About these data: all values are estimated by a machine-learned model of the named method and are neither calculated nor measured. Some random noise has been added.

Estimated binding energy (cost of moving the two defects far apart, all species neutral) for quartz-type GeO2 containing one B atom in an interstitial position and Br on the O sublattice as nearest neighbours (ML-estimated HSE06): -0.15 eV.
Method: ML-estimated r2SCAN+rVV10; property: relaxed adhesion energy (work per area to split the interface, minimized over which surface keeps the impurity); structure: MoO2(-101) (tugarinovite structure) coated with Bi(0001), with 1.50 ML of Cl at the boundary (remark: this method has passed no lab check, and failed one on pairs that react); value: 0.66 J/m2.
[ML-estimated r2SCAN] The segregation energy (best interface site versus semiconductor bulk, negative values favour pile-up) for Al at a site normally held by Si located at the SiGe(001)/CoSi2 (fluorite type) boundary (remark: an idealized interface) is -1.05 eV.
For the Li_i defect held at the vacancy-dopant cluster GaV in germanium (remark: all defects neutral), the stepwise interstitial binding energy at the ML-estimated HSE06 level of theory is 1.72 eV.
The ML-estimated r2SCAN+rVV10 prediction for the relaxed film-substrate work of separation of the Sn(100)-on-Pd2Si(11-21) (Fe2P structure) interface carrying 1.25 ML of Zr (remark: this method has passed no lab check, and failed one on pairs that react) is 3.12 J/m².
Question: For a defect pair in germanium with interstitial Ti next to an interstitial S atom, what is the pair binding strength (energy by which the neutral pair lies below its separate neutral constituents) in ML-estimated HSE06? Answer: 1.1 eV.
